Output of a DFT surrogate for real and hypothetical materials (not calculations):

We ran ML-r2SCAN on tetragonal WNi$_4$Pt$_5$ in P4/mmm, No. 123 and found that its cohesive energy including spin-orbit coupling is 5.3 eV atom⁻¹. We ran ML-r²SCAN+rVV10 on Pt$_3$Sn(111)/MgF$_2$(101) (rutile structure) (remark: this method failed a lab check) and found that its θ$_c$ is 135 deg. We ran ML-r2SCAN on orthorhombic Ca$_2$SrPd$_2$ in Immm, No. 71 and found that its wavelength at the reflectance minimum is 436 nm. When monoclinic Al$_5$Pt$_3$ in C2/m, No. 12 is calculated with ML-r2SCAN, the imaginary part of the relative permittivity at 633 nm is 19. When tetragonal Y$_6$Mg$_5$Ga$_3$Ni$_{12}$Ag$_3$As$_9$ in P$\bar{4}$m2, No. 115 is calculated with ML-r2SCAN, the CIELAB lightness L* is 73. We ran ML-r2SCAN on rhombohedral La$_6$MoO$_{12}$ in R$\bar{3}$, No. 148 (temp. 300 K) and found that its κ$_{lat}$ (grain size 100 nm) is 2.2 W/m-K. When trigonal Ta$_6$AlRe$_2$Mo$_2$Pt$_3$ in P3m1, No. 156 is calculated with ML-r2SCAN, the maximum ρλ over the transport axes is 27 ×10⁻¹⁶ Ω m². We ran ML-r2SCAN on Sc2RuSn2 in C2/m and found that its largest sphere-integrated spin magnetic moment is 0.2 Bohr magnetons. We ran ML-r2SCAN on triclinic GaSn$_8$BAs$_4$ in P$\bar{1}$, No. 2 and found that its bulk modulus B is 43 GPa. When tetragonal C$_9$H$_3$DyO$_6$ in P4$_3$22, No. 95 is calculated with ML-r²SCAN+rVV10 shifted to the HSE06 gap, the index of refraction at 589 nm for light polarized perpendicular to the c-axis is 1.8. When tetragonal MoSi$_2$(001) grown on monoclinic Hf$_2$Te(001) is calculated with ML-r²SCAN+rVV10, the ΔΦ (film relative to the substrate) is 1.2 eV. We ran ML-r2SCAN on orthorhombic K$_2$RhF$_5$ in Cmcm, No. 63 and found that its hole effective mass along c is 7 mₑ.